Estimated by a model fitted to DFT

ML-estimated r2SCAN+rVV10 predicts that the monoclinic CuAl (10$\bar{1}$)/tetragonal ThOSe (001) interface (remark: this method failed a lab check: work of separation) has a work of interfacial separation of 0.7 J m⁻².
ML-estimated r2SCAN+rVV10 predicts that Pm-3m LuPd(100) on Fm-3m NaF(100) (remark: this method failed a lab check: work of separation) has a work of interfacial separation of 0.4 J m⁻².
ML-estimated r2SCAN+rVV10 predicts that a film of Ir (111) on TaN-terminated TaN (11$\bar{2}$1) (ε-TaN structure) (remark: this method has passed no lab check, and failed one on pairs that react) has a work of separation (WoS) of 3.8 J m⁻².
ML-estimated r2SCAN+rVV10 predicts that a film of Cr (110) on LiF (110) (rock salt structure) (remark: this method failed a lab check: a work of adhesion's change between two substrates) has a work of separation (WoS) of 0.9 J m⁻².
ML-estimated r2SCAN+rVV10 gives the hexagonal Nb$_{2}$AlC (0001)/half-Heusler TmNiSb (110) interface (remark: this method failed a lab check: work of separation) a work of interfacial separation of 3.3 J m⁻².
ML-estimated r2SCAN+rVV10 gives the η′-Cu$_{6}$Sn$_{5}$ (100)/tetragonal Sr$_{4}$As$_{2}$O (001) interface (remark: this method failed a lab check: work of separation) a work of interfacial separation of 1.1 J m⁻².
ML-estimated r2SCAN+rVV10 predicts that the β-Ta$_{2}$N (10$\bar{1}$0)/tetragonal WSi$_{2}$ (001) interface has a work of interfacial separation of 4.2 J m⁻².
ML-estimated r2SCAN+rVV10 gives the cubic AuZn (111)/orthorhombic InS (010) interface (remark: this method failed a lab check: work of separation) a work of interfacial separation of 1.1 J m⁻².
ML-estimated r2SCAN+rVV10 predicts that the tetragonal Dy$_{2}$O$_{2}$Te (103)/rhombohedral GeTe (11$\bar{2}$0) interface has a work of interfacial separation of 0.6 J m⁻².
ML-estimated r2SCAN+rVV10 predicts that the hexagonal BaAg$_{5}$ (10$\bar{1}$0)/hexagonal Hf (10$\bar{1}$0) interface has a work of interfacial separation of 2.6 J m⁻².
ML-estimated r2SCAN+rVV10 predicts that the hexagonal WB$_{2}$ (0001)/orthorhombic Cu$_{3}$Ge (001) interface has a work of interfacial separation of 4 J m⁻².
ML-estimated r2SCAN+rVV10 predicts that the hexagonal FeSn (0001)/rhombohedral MgTiO$_{3}$ (0001) interface (remark: this method failed a lab check: work of separation) has a work of interfacial separation of 0.7 J m⁻².
ML-estimated r2SCAN+rVV10 predicts that the monoclinic Ba$_{3}$As$_{14}$ (010)/monoclinic HfO$_{2}$ (10$\bar{1}$) interface has a work of interfacial separation of 0.8 J m⁻².
ML-estimated r2SCAN+rVV10 gives Cmmm Nb5B6(010) on P-6m2 NbN(10-10) a work of interfacial separation of 3.9 J m⁻².
ML-estimated r2SCAN+rVV10 predicts that the monoclinic ZrSe$_{3}$ (101)/CdSb-type ZnAs (010) interface has a work of interfacial separation of 0.4 J m⁻².
ML-estimated r2SCAN+rVV10 gives the orthorhombic SrCaSn (001)/orthorhombic Bi$_{2}$SiO$_{5}$ (110) interface a work of interfacial separation of 1.8 J m⁻².